Estimated by a model fitted to DFT

2H-MoS2 in P63/mmc, Sn_Mo-S_i complex by surrogate HSE06 -> binding energy of the complex formed via Sn_Mo(-1) + S_i(+1) → Sn_Mo–S_i(0) 1.75 eV
Ge-I, one Cl atom in an interstitial position adjacent to Ga at a site normally held by Ge by ML-estimated HSE06 -> binding energy (positive if they attract) (Fermi level at the valence band's top) 0.68 eV